Properties predicted by machine learning for real and hypothetical materials:

[ML-r²SCAN] Mg3Si3Ni3W2 in I4mm: formation energy = -0.25 eV per atom
[ML-r²SCAN] HfSc7TiZnPt3 in P21/m: formation energy = -0.69 eV per atom
[ML-LAK] Zn4NaAsP2 in R-3m, #166: formation energy = -0.33 eV per atom
[ML-r²SCAN] CdPt2Gd2 in P4/mbm, #127: formation energy = -1.06 eV per atom
[ML-r²SCAN] Ta8NiTe8 in Pnma, #62: formation energy = -0.40 eV per atom
[ML-r²SCAN] W17OsS36 in Amm2, #38: formation energy = -0.84 eV per atom
[ML-vdW-DF3-opt2] PbBi2C8O8 in P63mc, #186: formation energy = -0.77 eV per atom
[ML-r²SCAN] Y2MgBPd5Rh in Pmm2, #25: formation energy = -0.75 eV per atom
[ML-r2SCAN+U] PdNiSr2O4 in Pc, #7: formation energy = -1.97 eV per atom
[ML-r²SCAN] TaTiNbAgB in R3m: formation energy = -0.28 eV per atom
[ML-r²SCAN] Sm2AlGa3C4 in P-6m2: formation energy = -0.31 eV per atom
[ML-r²SCAN] AuIn3Zn in F-43m, #216: formation energy = -0.11 eV per atom